Estimated by a model fitted to DFT

{"compound": "monoclinic HfO2", "space_group": "P21/c, No. 14", "system": "diffusion of interstitial sulfur, neutral charge state", "method": "ML-predicted r2SCAN", "migration barrier [eV]": 1.78}
{"compound": "GaP", "space_group": "F-43m", "system": "Ni migration by the interstitial mechanism, zinc-blende, charge +2", "method": "estimated HSE06", "migration barrier [eV]": 0.9}
{"compound": "rock-salt ZrN", "space_group": "Fm-3m, No. 225", "system": "diffusion of zirconium-site chromium via zirconium vacancies", "method": "estimated r2SCAN", "migration barrier [eV]": 3.63}
{"compound": "beta-Si3N4", "space_group": "P63/m", "system": "Ba on Si's site next to Zr on Si's site", "method": "surrogate HSE06", "binding energy of the complex (neutral pair from neutral constituents, energy released on pairing) [eV]": 0.78}
{"compound": "bixbyite In2O3", "space_group": "Ia-3, No. 206", "system": "indium antisite on the oxygen site next to the oxygen self-interstitial", "method": "surrogate HSE06", "remark": "shallow levels aren't counted", "(3+/1+) level relative to the valence band maximum [eV]": 1.65}
{"compound": "GaAs", "system": "diffusion of interstitial cobalt, neutral charge state", "method": "ML-estimated r2SCAN", "migration barrier [eV]": 0.32}
{"compound": "GaN", "system": "fluorine-for-nitrogen substitution next to a titanium-for-gallium substitution", "method": "ML-HSE06", "remark": "shallow levels aren't counted", "(2+/1+) level's depth below the conduction band minimum [eV]": 0.93}
{"compound": "rutile GeO2", "space_group": "P42/mnm, No. 136", "system": "silver-for-germanium substitution next to an aluminum-for-germanium substitution", "method": "estimated HSE06", "binding energy of the complex (neutral pair from neutral constituents, energy released on pairing) [eV]": 0.91}
{"compound": "Si", "system": "substitutional silver dopant next to a substitutional boron dopant", "method": "ML-predicted HSE06", "binding energy of the complex (neutral pair from neutral constituents, energy released on pairing) [eV]": 0.8}
{"compound": "α-quartz SiO2", "system": "arsenic-for-oxygen substitution next to a calcium-for-silicon substitution", "method": "surrogate HSE06", "binding energy of the complex ((As_O–Ca_Si) (q = +3) from As_O (q = +2) + Ca_Si (q = +1), energy released on pairing) [eV]": 6.93}
{"compound": "β-Ga2O3", "space_group": "C2/m", "system": "Sc on Ga's site next to a vacancy of Ga", "method": "estimated HSE06", "remark": "shallow levels aren't counted", "(2-/3-) level relative to the valence band maximum [eV]": 2.09}
{"compound": "2H-MoS2", "space_group": "P63/mmc, No. 194", "system": "gallium-for-sulfur substitution next to a lithium-for-molybdenum substitution", "method": "ML-HSE06", "binding energy of the complex (neutral pair from neutral constituents, energy released on pairing) [eV]": 2.36}
{"compound": "monoclinic ZrO2", "system": "arsenic-for-oxygen substitution next to a lithium-for-zirconium substitution", "method": "estimated HSE06", "binding energy of the complex ((As_O–Li_Zr) (q = -2) from As_O (q = +1) + Li_Zr (q = -3), energy released on pairing) [eV]": 1.93}
{"compound": "wurtzite AlN", "space_group": "P63mc", "system": "Be on Al's site next to interstitial vanadium (V, which isn't a vacancy)", "method": "estimated HSE06", "binding energy of the complex (Fermi level at the conduction band minimum, energy released on pairing) [eV]": 0.44}
{"compound": "rhombohedral LaAlO3", "space_group": "R-3c", "system": "Ti on Al's site next to a vacancy of Al", "method": "surrogate HSE06", "remark": "shallow levels aren't counted", "(1+/2-) level relative to the valence band maximum [eV]": 0.97}
{"compound": "ZnS", "space_group": "F-43m", "system": "Re migration by the vacancy mechanism, zinc-blende, on Zn's site, paired with a vacancy of Zn, charge +3", "method": "ML-HSE06", "migration barrier [eV]": 2.14}